Estimated by a model fitted to DFT

According to ML-r2SCAN+rVV10, P63/mmc Ti2AlN(0001) on Pnma MoGe2(101) has a W<sub>sep</sub> of 4.49 J m⁻².
According to ML-r2SCAN+rVV10, the Si-terminated W5Si3-type pentatungsten trisilicide (110)–nickel monoaluminide (110) interface (remark: this method has passed no lab check, and failed one on pairs that react) has a W<sub>sep</sub> of 2.83 J m⁻².
According to ML-r2SCAN+rVV10, a LuMg(100)/boron subarsenide (10-11) junction (remark: this method failed a lab check: work of separation) has a W<sub>sep</sub> of 4.27 J m⁻².
At the ML-r2SCAN+rVV10 level, a ZrRu(110)/ditantalum silicide (211) junction shows a W<sub>sep</sub> of 4.23 J m⁻².
At the ML-r2SCAN+rVV10 level, an aluminum(111)/tantalum(100) junction shows a W<sub>sep</sub> of 3.85 J m⁻².
At the ML-r2SCAN+rVV10 level, a titanium monoselenide (10-10)/lanthanum phosphide (100) junction (remark: this method failed a lab check: work of separation) shows a W<sub>sep</sub> of 0.54 J m⁻².
According to ML-r2SCAN+rVV10, an osmium(0001)/RbSmO<sub>2</sub>(10-14) junction (remark: this method failed a lab check: work of separation) has a W<sub>sep</sub> of 1.21 J m⁻².
At the ML-r2SCAN+rVV10 level, a CuAu(110)/Ag<sub>2</sub>BaSnS<sub>4</sub>(001) junction (remark: this method failed a lab check: work of separation) shows a W<sub>sep</sub> of 1.04 J m⁻².
At the ML-r2SCAN+rVV10 level, La(001) on TaN-ended TaN(10−11) (tungsten carbide structure) (remark: this method has passed no lab check, and failed one on pairs that react) shows a W<sub>sep</sub> of 3.01 J m⁻².
According to ML-r2SCAN+rVV10, Pm-3m NiAl(110) on P63/mmc Cd(10-10) has a W<sub>sep</sub> of 1.73 J m⁻².
At the ML-r2SCAN+rVV10 level, the rhombohedral perovskite-type lanthanum aluminate (10−14)–zirconium(0001) interface (remark: this method failed a lab check: a work of adhesion's change between two substrates) shows a W<sub>sep</sub> of 2.42 J m⁻².
According to ML-r2SCAN+rVV10, a titanium aluminide (001)/NiMnSb(100) junction has a W<sub>sep</sub> of 4.14 J m⁻².
According to ML-r2SCAN+rVV10, a BaAgSb(0001)/rhombohedral gallium oxide (0001) junction has a W<sub>sep</sub> of 1.03 J m⁻².
At the ML-r2SCAN+rVV10 level, a tetragonal molybdenum dioxide (001)/titanium disilicide (001) [Cmcm] junction shows a W<sub>sep</sub> of 2.14 J m⁻².
At the ML-r2SCAN+rVV10 level, Pm-3m FeNi3(111) on P4/mmm Ba2Nb5O9(001) shows a W<sub>sep</sub> of 2.02 J m⁻².
At the ML-r2SCAN+rVV10 level, a nickel(111)/cubic lanthanum(111) junction shows a W<sub>sep</sub> of 3.63 J m⁻².
At the ML-r2SCAN+rVV10 level, P-3m1 BaMg2Bi2(0001) on Cmmm CdUO4(010) shows a W<sub>sep</sub> of 0.93 J m⁻².
At the ML-r2SCAN+rVV10 level, a potassium hexafluorosilicate (110)/magnesium germanide (110) junction shows a W<sub>sep</sub> of 0.35 J m⁻².
At the ML-r2SCAN+rVV10 level, P21/m Ta2Se3(10-1) on I-42d SiO2(001) (remark: this method failed a lab check: work of separation) shows a W<sub>sep</sub> of 0.86 J m⁻².
According to ML-r2SCAN+rVV10, a cubic germanium telluride (111)/MgPdF<sub>6</sub>(0001) junction has a W<sub>sep</sub> of 2.08 J m⁻².
At the ML-r2SCAN+rVV10 level, a silicon carbide (110) [F-43m]/tetragonal hafnium oxide (100) junction shows a W<sub>sep</sub> of 2.22 J m⁻².
At the ML-r2SCAN+rVV10 level, a LaZn(100)/NbRh<sub>3</sub>(100) junction shows a W<sub>sep</sub> of 4.38 J m⁻².
According to ML-r2SCAN+rVV10, P-6m2 TaN(10-10) on Pnma Ca2Ge(001) (remark: this method failed a lab check: work of separation) has a W<sub>sep</sub> of 1.37 J m⁻².
According to ML-r2SCAN+rVV10, an yttrium phosphate (100)/trigonal lanthanum oxide (0001) junction has a W<sub>sep</sub> of 1.42 J m⁻².
At the ML-r2SCAN+rVV10 level, Pm-3m VRh3(100) on Fd-3m LaNi2(111) shows a W<sub>sep</sub> of 3.31 J m⁻².
According to ML-r2SCAN+rVV10, a dimolybdenum nitride (101)/iron platinum (101) junction has a W<sub>sep</sub> of 4.22 J m⁻².
According to ML-r2SCAN+rVV10, P63/mmc Ti(0001) on Cc Ga2Se3(010) (remark: this method failed a lab check: work of separation) has a W<sub>sep</sub> of 2.69 J m⁻².
At the ML-r2SCAN+rVV10 level, a nickel antimonide (10-11)/zinc chromite (100) junction (remark: this method failed a lab check: work of separation) shows a W<sub>sep</sub> of 1.72 J m⁻².
According to ML-r2SCAN+rVV10, Cmcm Pd3S(001) on P212121 GeF2(100) (remark: this method failed a lab check: work of separation) has a W<sub>sep</sub> of 0.82 J m⁻².
At the ML-r2SCAN+rVV10 level, C2/m CuAl(10-1) on R-3m PdCoO2(0001) shows a W<sub>sep</sub> of 4.76 J m⁻².
According to ML-r2SCAN+rVV10, the titanium disilicide (001) (C49 type)–iron(110) interface (remark: this method has passed no lab check, and failed one on pairs that react) has a W<sub>sep</sub> of 3.96 J m⁻².
At the ML-r2SCAN+rVV10 level, a TbZn(111)/ruthenium diphosphide (101) junction (remark: this method failed a lab check: work of separation) shows a W<sub>sep</sub> of 3.28 J m⁻².